A fitted model's guesses (not simulated directly):

## tetragonal AgCuBaSb (P4/nmm)
ML-HSE06 results
predicted band-gap energy: 0.0 eV

## rhombohedral BaGeF$_{6}$ (R$\bar{3}$)
ML-HSE06 results
predicted band-gap energy: 8.9 eV

## tetragonal Sr$_{4}$Ge$_{3}$ (I4/mmm)
ML-HSE06 results
predicted band-gap energy: 0.0 eV

## triclinic Bi$_{6}$Y$_{17}$LuO$_{36}$ (P1)
ML-HSE06 results
predicted band-gap energy: 3.8 eV

## triclinic W$_{4}$Gd$_{2}$O$_{15}$ (P$\bar{1}$)
ML-HSE06 results
predicted band-gap energy: 5.0 eV

## tetragonal Pt$_{2}$Sc$_{2}$Rh$_{2}$Mn (P4mm)
ML-HSE06 results
predicted band-gap energy: 0.0 eV

## tetragonal BeUO$_{4}$ (I4$_{1}$/a)
ML-HSE06 results
predicted band-gap energy: 3.4 eV

## monoclinic ZnAlBa$_{2}$F$_{8}$ (P2$_{1}$/m)
ML-PBE0 results
predicted band-gap energy: 3.5 eV

## monoclinic Sr$_{2}$As$_{2}$O$_{7}$ (C2/m)
ML-PBE0 results
predicted band-gap energy: 6.3 eV

## Zn2Ti2O5 (P21/m)
ML-HSE06 results
predicted band-gap energy: 0.9 eV

## orthorhombic Po$_{9}$As$_{2}$P$_{3}$I$_{3}$Cl$_{6}$ (Fmmm)
ML-HSE06 results
predicted band-gap energy: 0.7 eV

## monoclinic K₂Ce₂FeO₆ (C2/m)
ML-HSE06 results
predicted band-gap energy: 2.2 eV